Surrogate-model predictions

[ML-estimated HSE06] α-quartz GeO2 (space group P3121), interstitial Fe next to interstitial Fe (remark: shallow levels aren't counted): (1+/0) charge transition level above the VBM = 3.89 eV
[surrogate HSE06] wurtzite AlN (space group P63mc), As on Al's site next to a vacancy of Al (remark: shallow levels aren't counted): (1−/3−) charge transition level above the VBM = 4.64 eV
[ML-predicted HSE06] monoclinic HfO2 (space group P21/c), Mo on Hf's site next to Na on Hf's site (remark: shallow levels aren't counted): (2−/3−) charge transition level above the VBM = 4.03 eV
[ML-predicted HSE06] diamond-cubic Ge (space group Fd-3m), C on Ge's site next to Te on Ge's site (remark: shallow levels aren't counted): (2+/1+) charge transition level above the VBM = 0.37 eV
[surrogate HSE06] GaN, defect pair of a Li-on-Ga substitution and Cu at an interstitial site (remark: shallow levels aren't counted): (1+/0) charge transition level above the VBM = 0.61 eV
[estimated HSE06] Si, defect pair of Cu at an interstitial site and H at an interstitial site (remark: shallow levels aren't counted): (2+/0) charge transition level above the VBM = 0.04 eV
[surrogate HSE06] 4H-SiC, defect pair of an Al-on-Si substitution and N at an interstitial site (remark: shallow levels aren't counted): (1+/0) charge transition level above the VBM = 0.53 eV
[ML-estimated HSE06] ordered Hf0.5Zr0.5O2 (space group Pc), defect pair of a Mg-on-Zr substitution and a Ta-on-Hf substitution, an ordered alloy (remark: shallow levels aren't counted): (3−/5−) charge transition level above the VBM = 5.38 eV
[ML-estimated HSE06] α-Al2O3, defect pair of a Ge-on-Al substitution and a S-on-O substitution (remark: shallow levels aren't counted): (3+/1+) charge transition level above the VBM = 1.04 eV
[ML-HSE06] Si2N2O (space group Cmc2_1), defect pair of a B-on-Si substitution and an Y-on-Si substitution (remark: shallow levels aren't counted): (1−/2−) charge transition level above the VBM = 2.66 eV
[ML-HSE06] rhombohedral LaAlO3 (space group R-3c), Ba on Al's site next to Be on La's site (remark: shallow levels aren't counted): (1+/0) charge transition level above the VBM = 0.65 eV
[surrogate HSE06] monoclinic ZrO2 (space group P2_1/c), defect pair of a Cu-on-Zr substitution and a Zn-on-Zr substitution (remark: shallow levels aren't counted): (1−/2−) charge transition level above the VBM = 1.46 eV
[ML-HSE06] β-Si3N4, defect pair of an Ag-on-Si substitution and a B-on-Si substitution (remark: shallow levels aren't counted): (1−/2−) charge transition level above the VBM = 1.68 eV
[surrogate HSE06] 2H-MoS2 (space group P6_3/mmc), defect pair of a Ta-on-Mo substitution and Fe at an interstitial site (remark: shallow levels aren't counted): (1+/0) charge transition level above the VBM = 0.84 eV
[ML-estimated HSE06] ceria (CeO2) (space group Fm-3m), Zn on Ce's site next to interstitial vanadium (V, which isn't a vacancy) (remark: shallow levels aren't counted): (1−/2−) charge transition level above the VBM = 3.39 eV
[ML-estimated HSE06] wurtzite BeO, defect pair of a B-on-Be substitution and an I-on-O substitution (remark: shallow levels aren't counted): (0/2−) charge transition level above the VBM = 7.65 eV
[ML-predicted HSE06] quartz (SiO2) (space group P3_221), defect pair of a Hf-on-Si substitution and a Zn-on-Si substitution (remark: shallow levels aren't counted): (0/1−) charge transition level above the VBM = 2.35 eV
[surrogate HSE06] cubic BAs (space group F-43m), N on As's site next to Se on As's site (remark: shallow levels aren't counted): (1+/0) charge transition level above the VBM = 1.12 eV
[estimated HSE06] h-BN (space group P6_3/mmc), defect pair of an Al-on-B substitution and an In-on-B substitution (remark: shallow levels aren't counted): (1−/2−) charge transition level above the VBM = 4.91 eV
[estimated HSE06] zinc-blende InP (space group F-43m), Ga on P's site next to interstitial K (remark: shallow levels aren't counted): (1+/0) charge transition level above the VBM = 0.56 eV
[surrogate HSE06] C (space group Fd-3m), defect pair of Be on a lattice site and Mn at an interstitial site (remark: shallow levels aren't counted): (0/1−) charge transition level above the VBM = 3.23 eV
[ML-predicted HSE06] β-Ga2O3 (space group C2/m), Ca on Ga's site next to a vacancy of Ga (remark: shallow levels aren't counted): (1+/0) charge transition level above the VBM = 1.33 eV